# Values estimated by a neural network for known or invented materials (not first-principles results)

GaBe$_2$AgSe$_4$ (I-42m), (110) face, from the bulk band edges; ML-r2SCAN meta-GGA; electron affinity χ 3.48 eV
K2LiPrH6 (R-3m), (0001) surface, from the bulk band edges; ML-HSE06 hybrid DFT (remark: 4f levels left out); electron affinity χ 0.37 eV
Ag2BeSiS4 (I-42m), (110) surface, from the bulk band edges; ML-HSE06 hybrid DFT; electron affinity χ 3.64 eV
HgMgS2 (Pna21), (010) surface, from the bulk band edges; ML-HSE06 hybrid DFT; electron affinity χ 4.46 eV
cadmium pyroborate (P-1), (01-1) face, from the bulk band edges; ML-r2SCAN meta-GGA; electron affinity χ 3.54 eV
AsAuO4 (C2/c), (100) surface, from the bulk band edges; ML-HSE06 hybrid DFT; electron affinity χ 5.17 eV
CuGeP2 (I-42d), (101) surface, from the bulk band edges; ML-HSE06 hybrid DFT; electron affinity χ 4.04 eV
SbOF (Pnma), (001) surface, from the bulk band edges; ML-HSE06 hybrid DFT; electron affinity χ 1.89 eV